* ordered Ca0.5Sr0.5TeO3 (C2/c): ML-r2SCAN+U predicted band gap with spin-orbit coupling 3.67 eV